According to ML-r²SCAN and r²SCAN+rVV10, In3ZrF7 (space group P1) has a total (electronic + ionic) dielectric constant of 26.5. According to ML-r2SCAN, LaOF (space group R-3m) has a total (electronic + ionic) dielectric constant of 14.0. According to ML-r²SCAN and r²SCAN+rVV10, CaBi2Se4 (space group Imma) has a total (electronic + ionic) dielectric constant of 50.6. At the ML-HSE06+D3 level, ordered Ga0.75Al1.25O3 (space group Ia-3d) shows a total (electronic + ionic) dielectric constant of 12.7. At the ML-r2SCAN level, OsAs2 (space group Pnnm) shows a total (electronic + ionic) dielectric constant of 30.0. At the ML-r²SCAN+U and HSE06 level, GeTiSc2O6 (space group P-1) shows a total (electronic + ionic) dielectric constant of 27.8. At the ML-HSE06 level, K2Zr3O6(O2) (space group P-1) shows a total (electronic + ionic) dielectric constant of 10.9. At the ML-r²SCANh level, Ba3Si2Se2 (space group P2_1/m) shows a total (electronic + ionic) dielectric constant of 12.6. At the ML-r²SCAN and HSE06 level, CuTb2B4O10 (space group P2_1/c) shows a total (electronic + ionic) dielectric constant of 10.2. According to ML-r2SCAN, AgNbO4 (space group P-1) has a total (electronic + ionic) dielectric constant of 25.2. At the ML-r²SCAN and PBEsol+U level, La3NiCrS7 (space group P2_1) shows a total (electronic + ionic) dielectric constant of 21.0. At the ML-HSE06 level, In2MgGeO6 (space group P2_1/c) shows a total (electronic + ionic) dielectric constant of 16.0. According to ML-r²SCAN and HSE06, Ca2FeN2 (space group C2/m) has a total (electronic + ionic) dielectric constant of 13.7. According to ML-r²SCAN and r²SCAN+rVV10, Ba3Sb2 (space group Pm) has a total (electronic + ionic) dielectric constant of 19.0. At the ML-r²SCAN+U and HSE06 level, La2CuBi6Pd3W4O24 (space group P-1) shows a total (electronic + ionic) dielectric constant of 35.5. At the ML-r²SCAN, with HSE06's ε∞ level, Mn3WO6 (space group R-3) shows a total (electronic + ionic) dielectric constant of 31.4. According to ML-r²SCANh, BeCdO2 (space group C2/m) has a total (electronic + ionic) dielectric constant of 9.5. According to ML-r2SCAN, Ra3Sr2B25O35F15 (space group Cc) has a total (electronic + ionic) dielectric constant of 4.97. According to ML-HSE06, Ba3Sc4O9 (space group P6_3/m) has a total (electronic + ionic) dielectric constant of 21.3. At the ML-r²SCAN and r²SCAN+rVV10 level, AgHg2GaTe4 (space group I-42m) shows a total (electronic + ionic) dielectric constant of 18.6. According to ML-r2SCAN, Y2O2S (space group P6_3/mmc) has a total (electronic + ionic) dielectric constant of 13.0. According to ML-r²SCAN and r²SCAN+rVV10, CaAu2N2H10 (space group C2) has a total (electronic + ionic) dielectric constant of 8.5. According to ML-r2SCAN, RaSrLaBiO6 (space group P-1) has a total (electronic + ionic) dielectric constant of 23.2. According to ML-r2SCAN, Sr2Ga2SiO7 (space group P2_1) has a total (electronic + ionic) dielectric constant of 8.8. At the ML-r²SCAN and r²SCAN+rVV10 level, BeVAg3S5 (space group Pmma) shows a total (electronic + ionic) dielectric constant of 11.3. According to ML-r2SCAN, CuTaO3 (space group P2_1/c) has a total (electronic + ionic) dielectric constant of 40.5. At the ML-r2SCAN level, Ca2BiAlO6 (space group P2_1/c) shows a total (electronic + ionic) dielectric constant of 17.8. According to ML-r²SCAN+U and HSE06, TiSnBiO5 (space group Pbam) has a total (electronic + ionic) dielectric constant of 35.2. At the ML-r²SCAN+U and HSE06 level, CaScGaO4 (space group Imma) shows a total (electronic + ionic) dielectric constant of 13.5. According to ML-r²SCAN+U and HSE06, Sc2CoGaO6 (space group P2_1/c) has a total (electronic + ionic) dielectric constant of 18.1. According to ML-HSE06, Y3Nb2AlO11 (space group P-1) has a total (electronic + ionic) dielectric constant of 20.9. At the ML-r2SCAN level, Ba2Cu2TaS5 (space group C2/m) shows a total (electronic + ionic) dielectric constant of 22.4.